Approximate values from a learned model for materials that may not exist (not calculations).

formula; space group; method; interband ε2 at 2 eV
BaBi3Zn; P2_1/m, #11; ML-r2SCAN meta-GGA; 18.9
Ag8InGe2; C2/m, #12; ML-r2SCAN meta-GGA; 16.9
YNiAl3; Pm-3m, #221; ML-r2SCAN meta-GGA; 20.5
Sr3PdSn3Sb2; P-62m, #189; ML-r2SCAN meta-GGA; 15.7
Sr2Pt3ZnSi4; P-4m2, #115; ML-r2SCAN meta-GGA; 12.4
Sm2Hf6Zr3Al12Pt12; Immm; ML-r2SCAN meta-GGA; 20.4
Rh3In2Pd2; R-3m; ML-r2SCAN meta-GGA; 17.9
IrPdSi2; Pmc21; ML-r2SCAN meta-GGA; 14.5
Y3Ag2; P4/mbm; ML-r2SCAN meta-GGA; 10.0
MnGaSi3B3Mo6; P3m1, #156; ML-r2SCAN meta-GGA; 21.9
V2AgZn5; Amm2; ML-r2SCAN meta-GGA; 23.4
TeRu2Pt2; I4/mmm; ML-r2SCAN meta-GGA; 33.9